Output of a DFT surrogate for possibly hypothetical materials:

Calculations on Sr3IrAs (space group No. 12) with ML-r²SCAN+rVV10 yield a rms Fermi velocity of 2.61 ×10⁵ m/s.

With ML-r2SCAN meta-GGA, we obtain for Pd2CuGa3 (space group No. 164) a rms Fermi velocity of 9.7 ×10⁵ m/s.

With ML-r2SCAN meta-GGA, we obtain for Na5LaGe6 (space group No. 47) a rms Fermi velocity of 5.01 ×10⁵ m/s.

Calculations on Mg2CuIrP2 (space group No. 72) with ML-r2SCAN meta-GGA yield a rms Fermi velocity of 3.98 ×10⁵ m/s.